At the ML-r2SCAN+U shifted to the HSE06 gap level, ZnMnF₄ in I4/mcm shows an ideal solar cell efficiency η (thickness L = 0.5 μm, direct absorption) of 0.0 %. At the ML-HSE06 hybrid DFT level, ordered Rb₀.₅Na₀.₅Li₃HfO₄ in Pnma shows an estimated Eg (direct) of 6.05 eV. At the ML-r2SCAN+rVV10 level, monoclinic NbSe₃ (001) on an orthorhombic ScAlN₂ (010) [wurtzite (10-10)] substrate shows an interfacial dipole energy of 1.96 eV. At the ML-r2SCAN+rVV10 level, SnBi₃ in R-3m shows a λ × ρ0 of 21.1 ×10⁻¹⁶ Ω m².